ML-r2SCAN+rVV10 predicts that a dilute Cu impurity in Sb (R-3m) has an E_sol relative to the pure solute element of 1.1 eV. ML-r2SCAN meta-GGA predicts that a dilute Se impurity in Bi (I4_1/amd) has an E_sol relative to the pure solute element of -0.2 eV. ML-r2SCAN meta-GGA gives a dilute Zr impurity in Zn (P6_3/mmc) an E_sol relative to the pure solute element of -0.4 eV. ML-r2SCAN meta-GGA gives a dilute Au solute in Ru (P63/mmc) an E_sol relative to the pure solute element of 1.5 eV. ML-r2SCAN meta-GGA gives a dilute Ba impurity in La (P6_3/mmc) an E_sol relative to the pure solute element of 0.5 eV. ML-r2SCAN meta-GGA gives a dilute Sc impurity in body-centered cubic Ta an E_sol relative to the pure solute element of 0.9 eV. ML-r2SCAN meta-GGA gives a dilute Nb impurity in Ag an E_sol relative to the pure solute element of 1.8 eV. ML-r2SCAN meta-GGA predicts that a dilute Co impurity in Au has an E_sol relative to the pure solute element of 0.6 eV. ML-r2SCAN meta-GGA predicts that a dilute Mn solute in Zr (P63/mmc) has an E_sol relative to the pure solute element of 0.4 eV. ML-r2SCAN meta-GGA predicts that a dilute La solute in W (Im-3m) has an E_sol relative to the pure solute element of 4.8 eV. ML-r2SCAN meta-GGA gives a dilute Sn impurity in Hf (P6_3/mmc) an E_sol relative to the pure solute element of -0.8 eV. ML-r2SCAN+rVV10 predicts that a dilute Al solute in C (P63/mmc) has an E_sol relative to the pure solute element of 6.0 eV. ML-r2SCAN meta-GGA predicts that a dilute Zr solute in Tc (Im-3m) has an E_sol relative to the pure solute element of -0.5 eV. ML-r2SCAN meta-GGA gives a dilute Al impurity in Cu (P6_3/mmc) an E_sol relative to the pure solute element of -0.7 eV. ML-r2SCAN meta-GGA predicts that a dilute Mn impurity in Pd has an E_sol relative to the pure solute element of -1.6 eV. ML-r2SCAN meta-GGA predicts that a dilute Ru impurity in Mn (I-43m) has an E_sol relative to the pure solute element of -0.7 eV. ML-r2SCAN meta-GGA gives a dilute Ga impurity in face-centered cubic Mg an E_sol relative to the pure solute element of -0.3 eV. ML-r2SCAN meta-GGA gives a dilute W impurity in Nb an E_sol relative to the pure solute element of 0.0 eV. ML-r2SCAN meta-GGA predicts that a dilute Al impurity in Mo has an E_sol relative to the pure solute element of -0.7 eV.